Estimates for ideal, clean interfaces

ML-estimated r2SCAN+rVV10 run on P6_3/mmc Hf(10-10)/P4_2/mnm GeO2(100) (remark: this method failed a lab check: work of separation) finished: work of separation (WoS) = 5.5 J/m2
ML-estimated r2SCAN+rVV10 run on P63/mmc Os(10-10) on P4mm BaTiO3(100) (remark: this method failed a lab check: work of separation) finished: work of separation (WoS) = 2.69 J/m2
ML-estimated r2SCAN+rVV10 run on Fm-3m ZrN(100) on P63mc PbI2(0001) (remark: this method failed a lab check: work of separation) finished: work of separation (WoS) = 0.52 J/m2
ML-estimated r2SCAN+rVV10 run on Cmcm CrB(111) on P4/mmm BaNb4O6(100) finished: work of separation (WoS) = 3.45 J/m2
ML-estimated r2SCAN+rVV10 run on Fm-3m Au(111)/I4_1md NbP(103) finished: work of separation (WoS) = 1.86 J/m2
ML-estimated r2SCAN+rVV10 run on Im-3m Ta(100) on P6/mmm ScB2(11-20) finished: work of separation (WoS) = 4.13 J/m2
ML-estimated r2SCAN+rVV10 run on P6_3/mmc La(0001)/Pm-3m PrHg(110) finished: work of separation (WoS) = 1.76 J/m2
ML-estimated r2SCAN+rVV10 run on Cmcm FeAl6(001)/Immm CsS(011) (remark: this method failed a lab check: work of separation) finished: work of separation (WoS) = 0.92 J/m2
ML-estimated r2SCAN+rVV10 run on Mg(0001) bonded to Ti-terminated 211 MAX-type Ti2AlC(0001) (remark: this method has passed no lab check, and failed one on pairs that react) finished: interfacial cleavage energy = 2.65 J/m2
ML-estimated r2SCAN+rVV10 run on P2_1/m MoTe2(001)/I4_1/amd Sn(100) finished: work of separation (WoS) = 0.45 J/m2
ML-estimated r2SCAN+rVV10 run on Cr(110) bonded to rutile-type ZnF2(100) (remark: this method has passed no lab check, and failed one on pairs that react) finished: interfacial cleavage energy = 2.07 J/m2
ML-estimated r2SCAN+rVV10 run on Pmc21 AlInN2(010) [wurtzite (10-10)] on P42/ncm AuBr(001) finished: work of separation (WoS) = 0.41 J/m2
ML-estimated r2SCAN+rVV10 run on R-3m Y2C(0001)/P6_3/mmc Ti(10-10) finished: work of separation (WoS) = 2.54 J/m2
ML-estimated r2SCAN+rVV10 run on P4/nmm CuMnAs(100)/P6_3mc CdS(11-20) (remark: this method failed a lab check: work of separation) finished: work of separation (WoS) = 0.96 J/m2
ML-estimated r2SCAN+rVV10 run on P6_3/mcm Ti5Si3(10-10)/R-3m PtCoO2(0001) finished: work of separation (WoS) = 7.01 J/m2
ML-estimated r2SCAN+rVV10 run on C2/m Pt3Si(110)/F-43m InSb(100) (remark: this method failed a lab check: work of separation) finished: work of separation (WoS) = 1.81 J/m2